- PbZr0.5Ge0.5O3/SrTiO3 on SrTiO3(001): an ML model of a dielectric-dependent hybrid+SOC (remark: this method failed a lab check) electron barrier from the first layer into the second -0.33 eV
- β-In0.5Ga1.5O3/β-AlIn0.5Ga0.5O3 on β-Al0.25In0.5Ga1.25O3(−201): an ML model of a dielectric-dependent hybrid+SOC (remark: this method failed a lab check) electron barrier from the first layer into the second 0.43 eV
- LaAl0.75In0.25O3/NaNbO3 heterojunction, strained to NaTa0.5Sb0.5O3 (001): an ML model of a dielectric-dependent hybrid+SOC (remark: this method failed a lab check) electron barrier from the first layer into the second -2.92 eV
- BaTiO3/PbHfO3 heterojunction, strained to BiIn0.75Lu0.25O3 (001): an ML model of a dielectric-dependent hybrid+SOC (remark: this method failed a lab check) electron barrier from the first layer into the second 0.85 eV